These calculated values have been blurred a little, so none is exact.

At the approximate r2SCAN+rVV10 with HSE06 band edges level, the conduction-band edge of In2Se3-oct above that of HfNCl for monolayer In2Se3-oct stacked on monolayer hafnium nitride chloride is -1.36 eV.
The approximate HSE06 hybrid DFT data give the complex binding energy for neutral pair from neutral constituents (positive means attraction) for a pair made of Mg substituting for Sc and a vacant Sc site (Mg_Sc–Va_Sc) in bixbyite scandium oxide as about 1.09 eV.
[approximate HSE06 hybrid DFT] The highest saddle-point energy for solute jumps for diffusion of the Fe_Al-Va_Al complex in θ-alumina (triply negative, unpaired electrons: 5) is about 2.3 eV.
System: a pair made of Sc substituting for Si and Sc substituting for Si (Sc_Si–Sc_Si) in 4H-silicon carbide; functional: approximate r2SCAN meta-GGA; acceptor ionization energy (0/1-): 0.40 eV.
For diffusion of the Ta_Au-Va_Au complex in fcc gold, approximate r2SCAN meta-GGA gives the solute–vacancy binding energy E_b (E_b > 0 for attraction) as about 0.12 eV.
